Crystal & Functional & Remark & Result \\
\hline
junction between Al0.25Ga0.75As0.375P0.625 and GaAs1−xPx (x = 0.375) (substrate: GaAs(001)) & ML-HSE06 + spin-orbit coupling & this method failed a lab check & barrier height for electrons going from Al0.25Ga0.75As0.375P0.625 to GaAs0.625P0.375 0.06 eV \\
Al0.1875Ga0.8125As/In0.25Ga0.75As0.3125P0.6875 on GaAs(110) & ML-HSE06 + spin-orbit coupling & this method failed a lab check & barrier height for electrons going from Al0.1875Ga0.8125As to In0.25Ga0.75As0.3125P0.6875 -0.02 eV \\
junction between germanium and InxGa1−xP (x = 0.6875) (substrate: AlP(110)) & ML-HSE06 + spin-orbit coupling & this method failed a lab check & barrier height for electrons going from Ge to In0.6875Ga0.3125P 0.04 eV \\
junction between InxGa1−xP (x = 0.25) and aluminum phosphide (substrate: AlAs0.625P0.375(001)) & ML-HSE06 + spin-orbit coupling & this method failed a lab check & barrier height for electrons going from In0.25Ga0.75P to AlP -0.60 eV \\
GaAs/In0.125Ga0.875Sb on In0.625Al0.375As(001) & ML-HSE06 + spin-orbit coupling & this method failed a lab check & barrier height for electrons going from GaAs to In0.125Ga0.875Sb 0.60 eV \\
junction between InxGa1−xSb (x = 0.25) and In0.125Al0.625Ga0.25Sb (substrate: InP(001)) & ML-HSE06 + spin-orbit coupling & this method failed a lab check & barrier height for electrons going from In0.25Ga0.75Sb to In0.125Al0.625Ga0.25Sb 0.14 eV \\
junction between AlAs1−xSbx (x = 0.875) and AlxGa1−xSb (x = 0.9375) (substrate: AlAs(001)) & ML-HSE06 + spin-orbit coupling & this method failed a lab check & barrier height for electrons going from AlAs0.125Sb0.875 to Al0.9375Ga0.0625Sb -0.01 eV \\
Al0.125Ga0.875N/ZnO on GaN(10−10) & ML-HSE06 + spin-orbit coupling & this method failed a lab check & barrier height for electrons going from Al0.125Ga0.875N to ZnO -0.49 eV \\
junction between AlAs1−xSbx (x = 0.0625) and InxAl1−xAs (x = 0.125) (substrate: Al0.4375Ga0.5625As(110)) & ML-HSE06 + spin-orbit coupling & this method failed a lab check & barrier height for electrons going from AlAs0.9375Sb0.0625 to In0.125Al0.875As 0.04 eV \\
junction between Si0.5625Ge0.34375Sn0.09375 and Si1−xGex (x = 0.8125) (substrate: Ge(110)) & ML-HSE06 + spin-orbit coupling & this method failed a lab check & barrier height for electrons going from Si0.5625Ge0.34375Sn0.09375 to Si0.1875Ge0.8125 0.15 eV \\
junction between InxGa1−xAs (x = 0.1875) and Si1−xGex (x = 0.1875) (substrate: Si(001)) & ML-HSE06 + spin-orbit coupling & this method failed a lab check & barrier height for electrons going from In0.1875Ga0.8125As to Si0.8125Ge0.1875 -0.17 eV \\
junction between InxGa1−xSb (x = 0.125) and InxGa1−xAs (x = 0.875) (substrate: InP(001)) & ML-HSE06 + spin-orbit coupling & this method failed a lab check & barrier height for electrons going from In0.125Ga0.875Sb to In0.875Ga0.125As -0.92 eV \\
junction between In0.875Al0.125P0.9375Sb0.0625 and Zn0.375Cd0.625S0.3125Se0.6875 (substrate: GaAs(001)) & ML-HSE06 + spin-orbit coupling & this method failed a lab check & barrier height for electrons going from In0.875Al0.125P0.9375Sb0.0625 to Zn0.375Cd0.625S0.3125Se0.6875 -0.34 eV \\
junction between gallium antimonide and InxAl1−xSb (x = 0.875) (substrate: InSb(001)) & ML-HSE06 + spin-orbit coupling & this method failed a lab check & barrier height for electrons going from GaSb to In0.875Al0.125Sb 0.24 eV \\
junction between MgSe1−xTex (x = 0.875) and HgxMg1−xTe (x = 0.25) (substrate: CdTe(001)) & ML-HSE06 + spin-orbit coupling & this method failed a lab check & barrier height for electrons going from MgSe0.125Te0.875 to Hg0.25Mg0.75Te -0.65 eV \\
junction between AlxGa1−xAs (x = 0.4375) and AlxGa1−xAs (x = 0.5) (substrate: InP(001)) & ML-HSE06 + spin-orbit coupling & this method failed a lab check & barrier height for electrons going from Al0.4375Ga0.5625As to Al0.5Ga0.5As 0.06 eV \\
Zn0.8125Mg0.1875Se0.5625Te0.4375/CdS0.8125Se0.1875 on InP(110) & ML-HSE06 + spin-orbit coupling & this method failed a lab check & barrier height for electrons going from Zn0.8125Mg0.1875Se0.5625Te0.4375 to CdS0.8125Se0.1875 -0.89 eV \\
junction between In0.6875Ga0.3125As0.4375Sb0.5625 and InxGa1−xAs (x = 0.5625) (substrate: In0.625Al0.375As(001)) & ML-HSE06 + spin-orbit coupling & this method failed a lab check & barrier height for electrons going from In0.6875Ga0.3125As0.4375Sb0.5625 to In0.5625Ga0.4375As -0.27 eV \\
MgS0.875Se0.125/In0.1875Ga0.8125As0.3125P0.375Sb0.3125 on GaAs(001) & ML-HSE06 + spin-orbit coupling & this method failed a lab check & barrier height for electrons going from MgS0.875Se0.125 to In0.1875Ga0.8125As0.3125P0.375Sb0.3125 -0.43 eV \\
junction between MgxZn1−xO (x = 0.125) and aluminum nitride (substrate: In0.1875Ga0.8125N(10−10)) & ML-HSE06 + spin-orbit coupling & this method failed a lab check & barrier height for electrons going from Mg0.125Zn0.875O to AlN 1.30 eV \\
junction between InxGa1−xAs (x = 0.1875) and ZnS0.625Se0.125Te0.25 (substrate: GaSb(001)) & ML-HSE06 + spin-orbit coupling & this method failed a lab check & barrier height for electrons going from In0.1875Ga0.8125As to ZnS0.625Se0.125Te0.25 0.62 eV \\
junction between Al0.9375Ga0.0625As0.4375Sb0.5625 and InxAl1−xAs (x = 0.4375) (substrate: InP(001)) & ML-HSE06 + spin-orbit coupling & this method failed a lab check & barrier height for electrons going from Al0.9375Ga0.0625As0.4375Sb0.5625 to In0.4375Al0.5625As -0.34 eV \\
junction between In0.125Ga0.875As0.9375P0.0625 and gallium phosphide (substrate: GaP(110)) & ML-HSE06 + spin-orbit coupling & this method failed a lab check & barrier height for electrons going from In0.125Ga0.875As0.9375P0.0625 to GaP 0.40 eV \\
junction between aluminum phosphide and AlxGa1−xP (x = 0.375) (substrate: GaAs0.6875P0.3125(001)) & ML-HSE06 + spin-orbit coupling & this method failed a lab check & barrier height for electrons going from AlP to Al0.375Ga0.625P 0.29 eV \\